Machine-learning estimates for known or invented materials (not calculations):

At the ML-r2SCAN+rVV10 level, RaSi3TeS5 in Pm (at 300 K) shows a heat-capacity-weighted anharmonic linewidth (% of frequency) of 3.02.